Learned estimates of DFT results for possibly hypothetical materials

We ran ML-r2SCAN+rVV10 on Cs and Cu on each other's sites in CsCuAl3Si [P4/nmm] (charge: 0) and found that its energy to exchange two nearby atoms is 4.29 eV. When a (121) slab of MnCa4 [I4/m, tetragonal] is calculated with ML-PBEsol, the work function is 2.94 eV. We ran ML-r2SCAN on SnCaO2S [P4mm, tetragonal] and found that its static permittivity is 10.6. When a (20-21) slab of Zn2Pd3Mg [P6/mmm, hexagonal] is calculated with ML-r2SCAN, the surface energy is 1.31 J/m². When a (001) slab of GaCo2Ca2C [Immm, orthorhombic] is calculated with ML-r2SCAN, the surface energy is 1.00 J/m². We ran ML-r2SCAN+U and HSE06 on CaSrCl2F2 [P4/nmm, tetragonal] and found that its static permittivity is 8.9. When CrMn2Si [Fm-3m, cubic] is calculated with ML-r2SCAN, the plasma frequency is 3.82 eV. We ran ML-r2SCAN+rVV10 with HSE06 band edges on the trigonal MgI2(0001)/hexagonal MgO(10-10) interface and found that its valence offset (film less substrate) is -0.06 eV. We ran ML-r2SCAN on Sc2Si2O7 [C2/m] and found that its hole mass is 3.6 m_e. We ran ML-r2SCAN on Y12FeCoPt2 [R3] and found that its plasma frequency is 1.33 eV. We ran ML-r2SCAN on ZnCo2La2 [C2/c, monoclinic] and found that its predicted band gap is 0.00 eV. When Y2Au on AlGaN2(000-1) is calculated with ML-r2SCAN with HSE06 band edges (remark: this method failed a lab check), the electron barrier is 1.74 eV. We ran ML-r2SCAN on TiRb3F7 [P4/mbm, tetragonal] and found that its mean electron mass is 35 electron masses. We ran ML-HSE06 on C17H15BrO2S [P-1, triclinic] and found that its predicted band gap is 3.91 eV. When a-Ge0.05Te0.37Se0.58 is calculated with ML-r2SCAN+rVV10 (remark: a learned potential made the glass), the Young's modulus is 15.7 GPa. We ran ML-r2SCAN+rVV10 on Ti15N16 [P-1, triclinic] and found that its predicted band gap is 0.00 eV.